compound  symmetry  case  functional  remark  result
GaAs0.8125Sb0.1875/Hg0.375Zn0.625S0.6875Se0.3125 on GaAs(110)  -  -  ML-HSE06+SOC  this method failed a lab check  valence band offset (GaAs₀.₈₁₂₅Sb₀.₁₈₇₅ relative to Hg₀.₃₇₅Zn₀.₆₂₅S₀.₆₈₇₅Se₀.₃₁₂₅) 1.17 eV
GaAsO₄  Cmmm, no. 65  -  ML-r²SCAN, quasi-harmonic to first order  -  mean linear thermal expansion coefficient at 300 K from r2SCAN 7.0 ppm/°C
Rh(111) on top of corundum-structured Ga₂O₃(0001)  -  -  ML-r²SCAN+rVV10 with HSE06 band edges  -  ΦBn 2.14 eV
Mo₅Si₃(110) (I4/mcm)/SrHfO₃(010) (Pnma) junction  -  -  ML-r²SCAN+rVV10  this method failed a lab check  W_sep 1.80 J m-2
NaLi₅Zn₃Se₃S₃  P31m, no. 157  -  ML-r2SCAN  -  static k value 10.0
RbPb₂₆Se₂₆F  R3m, no. 160  -  ML-HSEsol  -  ΔEf -0.65 eV/atom
Pt(001) on top of Y₂O₃(110)  -  -  ML-r²SCAN+rVV10 with HSE06 band edges  -  ΦBn 2.96 eV
Au(111) contact to PtSe₂ monolayer  -  -  ML-r²SCAN+rVV10 with HSE06 band edges  this method failed a lab check  ΦBn 0.80 eV
WTeS  Cm, no. 8  -  ML-HSE06  -  predicted band gap 1.02 eV
As2Se3  R-3m  Se migration by the vacancy mechanism, charge: -2, path: the easiest  ML-HSE06 on a learned potential's paths  -  migration barrier 0.66 eV
CoAl(110) on SrHfO3(001) (orthorhombic perovskite structure)  -  -  ML-r²SCAN+rVV10 with HSE06 band edges  -  ΦBn 2.00 eV
AgZnLaS₃  Cm, no. 8  (010) facet  ML-r2SCAN  -  surface formation energy 0.57 J m-2